Machine-learning estimates, not calculations

When NiSi2(110) covered by Ti3AlC2(0001) is calculated with estimated r²SCAN+rVV10, the work of separation is 4.22 J/m².